Surrogate-model predictions

Within estimated HSE, the ($\mathrm{In_{Si}}$ + $\mathrm{Mg_{Si}}$) complex in beta-Si$_{3}$N$_{4}$ is found to have a binding energy E$_{b}$ (energy cost of separating the pair) for $\mathrm{In_{Si}}$ (q = +1) + $\mathrm{Mg_{Si}}$ (q = 0) -> ($\mathrm{In_{Si}}$-$\mathrm{Mg_{Si}}$) (q = +1) of 0.86 eV.
Within ML-estimated HSE, the ($\mathrm{Mg_{Ga}}$ + $\mathrm{Re_{Ga}}$) complex in wurtzite GaN is found to have a binding energy E$_{b}$ (energy cost of separating the pair) for $\mathrm{Mg_{Ga}}$ (q = -1) + $\mathrm{Re_{Ga}}$ (q = 0) -> ($\mathrm{Mg_{Ga}}$-$\mathrm{Re_{Ga}}$) (q = -1) of 0.17 eV.
Within surrogate HSE, P on C's site next to Sb on C's site in C in Fd-3m (remark: shallow levels aren't counted) is found to have a trap level E$_{t}$ − E$_{v}$ (2+/1+) of 2.98 eV.
Al on Ga's site next to N on As's site in zinc-blende GaAs in F-43m was studied in ML-predicted HSE, where its binding energy E$_{b}$ (energy cost of separating the pair) for $\mathrm{Al_{Ga}}$ (q = 0) + $\mathrm{N_{As}}$ (q = 0) -> ($\mathrm{Al_{Ga}}$-$\mathrm{N_{As}}$) (q = 0) equals 0.27 eV.
Within ML-estimated HSE, the ($\mathrm{Cu_{C}}$ + $\mathrm{F_{C}}$) complex in 4H-SiC (remark: shallow levels aren't counted) is found to have a trap level E$_{t}$ − E$_{v}$ (2+/1+) of 0.83 eV.
Y on Hf's site next to interstitial Li in monoclinic HfO2 in P21/c was studied in surrogate HSE (remark: shallow levels aren't counted), where its trap level E$_{t}$ − E$_{v}$ (1+/0) equals 0.28 eV.
Within ML-estimated HSE, Co migration by the interstitial mechanism in Ge in Fd-3m (diamond-cubic, charge 0) is found to have a migration barrier of 0.13 eV.
Within ML-estimated r²SCAN, vanadium migration by the interstitial mechanism in WSe2 in P63/mmc (bulk 2H, charge +1) is found to have a migration barrier of 1.22 eV.
The ($\mathrm{B_{Si}}$ + $\mathrm{Mg_{Si}}$) complex in c-Si was studied in ML-HSE, where its binding energy E$_{b}$ (energy cost of separating the pair) for $\mathrm{B_{Si}}$ (q = -1) + $\mathrm{Mg_{Si}}$ (q = +1) -> ($\mathrm{B_{Si}}$-$\mathrm{Mg_{Si}}$) (q = 0) equals 0.78 eV.
The ($\mathrm{Sn_{Ge}}$ + $\mathrm{Vac_{O}}$) complex in α-quartz GeO$_{2}$ in P3$_{1}$21, #152 was studied in ML-predicted HSE, where its binding energy E$_{b}$ (energy cost of separating the pair) for $\mathrm{Sn_{Ge}}$ (q = 0) + $\mathrm{Vac_{O}}$ (q = 0) -> ($\mathrm{Sn_{Ge}}$-$\mathrm{Vac_{O}}$) (q = 0) equals 0.73 eV.
Within surrogate r²SCAN, chromium diffusing interstitially in hexagonal BN (charge state +3) is found to have a migration barrier of 0.92 eV.
Within ML-predicted HSE, a defect pair of titanium replacing tungsten and an interstitial vanadium atom in tungstenite (WS$_{2}$) in P6$_{3}$/mmc, #194 (remark: shallow levels aren't counted) is found to have a trap level E$_{t}$ − E$_{v}$ (0/1−) of 1.48 eV.
Within estimated HSE, the ($\mathrm{Cu_{i}}$ + $\mathrm{Fe_{i}}$) complex in alpha-quartz SiO$_{2}$ in P3$_{2}$21, #154 (remark: shallow levels aren't counted) is found to have a trap level E$_{t}$ − E$_{v}$ (2+/1+) of 2.98 eV.
Within ML-predicted HSE, the ($\mathrm{Al_{Y}}$ + $\mathrm{Fe_{i}}$) complex in cubic Y$_{2}$O$_{3}$ in Ia-3, #206 is found to have a binding energy E$_{b}$ (energy cost of separating the pair) for $\mathrm{Al_{Y}}$ (q = -1) + $\mathrm{Fe_{i}}$ (q = -1) -> ($\mathrm{Al_{Y}}$-$\mathrm{Fe_{i}}$) (q = -2) of 0.7 eV.
Within ML-r²SCAN, Pd migration by the interstitial mechanism in AlAs in F-43m (zinc-blende, charge +2) is found to have a migration barrier of 0.82 eV.
Arsenic diffusing interstitially in corundum Al$_{2}$O$_{3}$ (charge state +1) was studied in surrogate r²SCAN, where its migration barrier equals 2.15 eV.